amorphous Co41Fe43Ta16
functional: ML-r²SCAN
remark: a learned potential made the glass
energy of formation ΔE_f: 0.08 eV/atom